Surrogate-model predictions

{"compound": "SrF2(111) on top of K2S3(110)", "method": "surrogate r2SCAN+rVV10", "work of separation [J/m2]": 0.26}
{"compound": "Rh(001) on a CaO(110) substrate", "method": "surrogate r2SCAN+rVV10", "remark": "this method failed a lab check: a work of adhesion's change between two substrates", "work of separation [J/m2]": 1.77}